# Approximate values from a learned model for known or invented materials (not first-principles results)

crystal	space group	case	functional	remark	result
a-GeSbTeS (atomic ratio Ge:Sb:Te:S = 24:19:42:15)	-	-	ML-r2SCAN+D3	a learned potential made the glass	formation energy E_f -0.04 eV atom⁻¹
largely disordered LuTi electrode on amorphous Al₂O₃	-	-	ML-r2SCAN	a learned potential made the glass	unrelaxed work of separation 4.68 J/m²
In0.6875Al0.3125As/MgSe on InP(001)	-	-	ML-HSE06+SOC	this method failed a lab check	conduction band offset ΔEc (positive if lower in the first layer) 0.71 eV
a-GeAsTeSe (atomic ratio Ge:As:Te:Se = 13:44:35:8)	-	-	ML-HSE06	a learned potential made the glass	estimated band gap Eg excluding band-tail states 1.50 eV
C₇H₅Br₂FN₂O₃	P1̄	-	ML-r2SCAN+rVV10	-	electron band mass 6.2 m_e
Ca4Al6O13	I-43m	Al and Ca on each other's sites, charge: 0	ML-r2SCAN	-	site-exchange energy for two neighboring atoms 3.10 eV
GaCs₃As₂	P2₁/c	-	ML-r2SCAN+rVV10	-	effective hole mass 4.1 m_e
Al₃Na₄Si₃O₁₂I	P4̄3n	(111) surface plane	ML-r2SCAN	-	specific surface energy 1.18 J/m²
UY₂Cs₂Te₆	C2/m	(111̄) surface plane	ML-r2SCAN	-	r²SCAN adsorption energy of OH -0.77 eV
Cu₇Fe₃Lu₇O₁₉	P6₃/mmc	-	ML-r2SCANh	-	ion-clamped dielectric constant 4.64
Zr2C4N9	R3m	-	ML-HSE06	-	estimated band gap Eg 0.12 eV
Pt₂NdGe₂	I4/mmm	(103) surface plane	ML-r2SCAN	-	H adsorption energy (r2SCAN) 0.00 eV
Mn4ZnSn3	P-3m1	-	ML-r2SCAN	-	bulk modulus B 65 GPa
Mg₄Cs₂SiF₁₄	C2/m	V_Si migration, ion charge: 1, path: the easiest	ML-HSE06 on a learned potential's paths	-	barrier height for migration 2.18 eV
film of tetragonal Li₂CN₂ (101) on cubic CdTe (110)	-	-	ML-r2SCAN+rVV10	this method failed a lab check	ideal work of separation 0.27 J/m²
film of orthorhombic IrGe (101) on cubic BaO (100)	-	-	ML-r2SCAN+rVV10	this method failed a lab check	ideal work of separation 1.21 J/m²